KNbO₃–YInO₃ heterointerface, pseudomorphic on Sr₀.₅Pb₀.₅ZrO₃(001) by an ML model of a dielectric-dependent hybrid+SOC (remark: this method failed a lab check) -> conduction band offset E_c(second layer) − E_c(first layer) 1.70 eV
KNbO₃–La₀.₅Y₀.₅Ga₀.₅Sc₀.₅O₃ heterointerface, pseudomorphic on LaGa₀.₂₅Sc₀.₇₅O₃(001) by an ML model of a dielectric-dependent hybrid+SOC (remark: this method failed a lab check) -> conduction band offset E_c(second layer) − E_c(first layer) 3.49 eV
β-Al₀.₅In₀.₂₅Ga₁.₂₅O₃–β-Al₁.₂₅In₀.₅Ga₀.₂₅O₃ heterointerface, pseudomorphic on β-In₀.₂₅Ga₁.₇₅O₃(010) by an ML model of a dielectric-dependent hybrid+SOC (remark: this method failed a lab check) -> conduction band offset E_c(second layer) − E_c(first layer) 0.22 eV
β-Al₀.₅In₀.₂₅Ga₁.₂₅O₃–β-AlGaO₃ heterointerface, pseudomorphic on β-Al₀.₅Ga₁.₅O₃(001) by an ML model of a dielectric-dependent hybrid+SOC (remark: this method failed a lab check) -> conduction band offset E_c(second layer) − E_c(first layer) 0.77 eV
β-AlGaO₃–β-Al₀.₇₅In₀.₅Ga₀.₇₅O₃ heterointerface, pseudomorphic on β-Al₀.₇₅In₀.₅Ga₀.₇₅O₃(010) by an ML model of a dielectric-dependent hybrid+SOC (remark: this method failed a lab check) -> conduction band offset E_c(second layer) − E_c(first layer) -0.98 eV
AgNbO₃–PbTiO₃ heterointerface, pseudomorphic on SrTiO₃(001) by an ML model of a dielectric-dependent hybrid+SOC (remark: this method failed a lab check) -> conduction band offset E_c(second layer) − E_c(first layer) 0.46 eV
PbHf₀.₇₅Ti₀.₂₅O₃–Sr₀.₅Pb₀.₅SnO₃ heterointerface, pseudomorphic on LaSc₀.₇₅In₀.₂₅O₃(001) by an ML model of a dielectric-dependent hybrid+SOC (remark: this method failed a lab check) -> conduction band offset E_c(second layer) − E_c(first layer) -0.39 eV
Sr₀.₅Pb₀.₅SnO₃–CaZrO₃ heterointerface, pseudomorphic on La₀.₅Bi₀.₅Al₀.₂₅Sc₀.₇₅O₃(001) by an ML model of a dielectric-dependent hybrid+SOC (remark: this method failed a lab check) -> conduction band offset E_c(second layer) − E_c(first layer) 1.85 eV
NaSbO₃–K₀.₅Na₀.₅NbO₃ heterointerface, pseudomorphic on BaTiO₃(001) by an ML model of a dielectric-dependent hybrid+SOC (remark: this method failed a lab check) -> conduction band offset E_c(second layer) − E_c(first layer) 0.76 eV
Ba₀.₅Pb₀.₅Hf₀.₇₅Ti₀.₂₅O₃–KTaO₃ heterointerface, pseudomorphic on YGaO₃(001) by an ML model of a dielectric-dependent hybrid+SOC (remark: this method failed a lab check) -> conduction band offset E_c(second layer) − E_c(first layer) -0.66 eV
SrSnO3/PbZr0.75Hf0.25O3 on BiGa0.75In0.25O3(001) by an ML model of a dielectric-dependent hybrid+SOC (remark: this method failed a lab check) -> conduction band offset E_c(second layer) − E_c(first layer) 0.06 eV
Sr₀.₅Pb₀.₅ZrO₃–CaZr₀.₇₅Ti₀.₂₅O₃ heterointerface, pseudomorphic on Sr₀.₅Pb₀.₅Hf₀.₇₅Ti₀.₂₅O₃(001) by an ML model of a dielectric-dependent hybrid+SOC (remark: this method failed a lab check) -> conduction band offset E_c(second layer) − E_c(first layer) -0.47 eV
La₀.₅Y₀.₅Al₀.₇₅In₀.₂₅O₃–Ba₀.₅Pb₀.₅ZrO₃ heterointerface, pseudomorphic on NaNbO₃(001) by an ML model of a dielectric-dependent hybrid+SOC (remark: this method failed a lab check) -> conduction band offset E_c(second layer) − E_c(first layer) -2.17 eV
LaScO3/Ba0.5Pb0.5HfO3 on KTaO3(001) by an ML model of a dielectric-dependent hybrid+SOC (remark: this method failed a lab check) -> conduction band offset E_c(second layer) − E_c(first layer) -1.93 eV
β-Ga₂O₃–β-AlGaO₃ heterointerface, pseudomorphic on β-Al₁.₅In₀.₅O₃(001) by an ML model of a dielectric-dependent hybrid+SOC (remark: this method failed a lab check) -> conduction band offset E_c(second layer) − E_c(first layer) 0.91 eV
SrZrO₃–Ba₀.₅Sr₀.₅Sn₀.₂₅Ti₀.₇₅O₃ heterointerface, pseudomorphic on LaInO₃(001) by an ML model of a dielectric-dependent hybrid+SOC (remark: this method failed a lab check) -> conduction band offset E_c(second layer) − E_c(first layer) -1.86 eV
BiGaO₃–SrTiO₃ heterointerface, pseudomorphic on K₀.₅Ag₀.₅Ta₀.₇₅Sb₀.₂₅O₃(001) by an ML model of a dielectric-dependent hybrid+SOC (remark: this method failed a lab check) -> conduction band offset E_c(second layer) − E_c(first layer) -0.26 eV
LaYO₃–SrSnO₃ heterointerface, pseudomorphic on KTa₀.₂₅Nb₀.₇₅O₃(001) by an ML model of a dielectric-dependent hybrid+SOC (remark: this method failed a lab check) -> conduction band offset E_c(second layer) − E_c(first layer) -3.18 eV
β-Al₁.₂₅Ga₀.₇₅O₃–β-Al₀.₇₅In₀.₂₅GaO₃ heterointerface, pseudomorphic on β-Al₁.₂₅Ga₀.₇₅O₃(2̄01) by an ML model of a dielectric-dependent hybrid+SOC (remark: this method failed a lab check) -> conduction band offset E_c(second layer) − E_c(first layer) -0.63 eV
SrSnO₃–NaNbO₃ heterointerface, pseudomorphic on KNbO₃(001) by an ML model of a dielectric-dependent hybrid+SOC (remark: this method failed a lab check) -> conduction band offset E_c(second layer) − E_c(first layer) -0.65 eV
NaNbO3/LaGaO3 on PbTiO3(001) by an ML model of a dielectric-dependent hybrid+SOC (remark: this method failed a lab check) -> conduction band offset E_c(second layer) − E_c(first layer) 2.26 eV
NaNbO3/CaSnO3 on NaTaO3(001) by an ML model of a dielectric-dependent hybrid+SOC (remark: this method failed a lab check) -> conduction band offset E_c(second layer) − E_c(first layer) 1.16 eV
KTa0.25Nb0.75O3/LaGa0.5Sc0.5O3 on LaAlO3(001) by an ML model of a dielectric-dependent hybrid+SOC (remark: this method failed a lab check) -> conduction band offset E_c(second layer) − E_c(first layer) 3.55 eV
β-Al₀.₅In₀.₅GaO₃–β-Al₀.₂₅Ga₁.₇₅O₃ heterointerface, pseudomorphic on β-Al₀.₇₅In₀.₂₅GaO₃(001) by an ML model of a dielectric-dependent hybrid+SOC (remark: this method failed a lab check) -> conduction band offset E_c(second layer) − E_c(first layer) 0.22 eV
β-Al1.25In0.25Ga0.5O3/β-In0.25Ga1.75O3 on β-Al0.75In0.5Ga0.75O3(010) by an ML model of a dielectric-dependent hybrid+SOC (remark: this method failed a lab check) -> conduction band offset E_c(second layer) − E_c(first layer) -0.91 eV
BaTiO₃–K₀.₅Ag₀.₅Ta₀.₂₅Nb₀.₇₅O₃ heterointerface, pseudomorphic on CaZr₀.₂₅Hf₀.₇₅O₃(001) by an ML model of a dielectric-dependent hybrid+SOC (remark: this method failed a lab check) -> conduction band offset E_c(second layer) − E_c(first layer) -0.32 eV
PbZrO₃–KTaO₃ heterointerface, pseudomorphic on BiAl₀.₅Y₀.₅O₃(001) by an ML model of a dielectric-dependent hybrid+SOC (remark: this method failed a lab check) -> conduction band offset E_c(second layer) − E_c(first layer) -0.60 eV
Ba₀.₅Ca₀.₅Hf₀.₂₅Sn₀.₇₅O₃–NaNbO₃ heterointerface, pseudomorphic on SrHf₀.₇₅Sn₀.₂₅O₃(001) by an ML model of a dielectric-dependent hybrid+SOC (remark: this method failed a lab check) -> conduction band offset E_c(second layer) − E_c(first layer) -1.24 eV
K₀.₅Na₀.₅TaO₃–BiInO₃ heterointerface, pseudomorphic on SrTiO₃(001) by an ML model of a dielectric-dependent hybrid+SOC (remark: this method failed a lab check) -> conduction band offset E_c(second layer) − E_c(first layer) 0.61 eV
SrHfO₃–NaSbO₃ heterointerface, pseudomorphic on SrTiO₃(001) by an ML model of a dielectric-dependent hybrid+SOC (remark: this method failed a lab check) -> conduction band offset E_c(second layer) − E_c(first layer) -3.55 eV
BaHf0.5Ge0.5O3/CaHfO3 on PbTiO3(001) by an ML model of a dielectric-dependent hybrid+SOC (remark: this method failed a lab check) -> conduction band offset E_c(second layer) − E_c(first layer) 0.22 eV
β-Al₀.₇₅In₀.₂₅GaO₃–β-Al₀.₇₅Ga₁.₂₅O₃ heterointerface, pseudomorphic on β-Al₀.₇₅Ga₁.₂₅O₃(001) by an ML model of a dielectric-dependent hybrid+SOC (remark: this method failed a lab check) -> conduction band offset E_c(second layer) − E_c(first layer) 0.26 eV